Estimated by a model fitted to DFT

| crystal | symmetry | system | functional | result |
|---|---|---|---|---|
| GaSb | - | W atom at an interstitial site, q = +2, zinc-blende | ML-r2SCAN | kinetic barrier to long-range diffusion 1.03 eV |
| ZnO | - | P on the O site paired with a O vacancy [+1], wurtzite | ML-r2SCAN | hopping barrier for long-range diffusion 1.73 eV |
| LaAlO3 | R-3c | interstitial Au carrying total charge +2, rhombohedral | ML-predicted r2SCAN | migration barrier 1.82 eV |
| orthorhombic Si2N2O | - | S interstitial in charge state +2 | ML-r2SCAN | diffusion barrier 0.92 eV |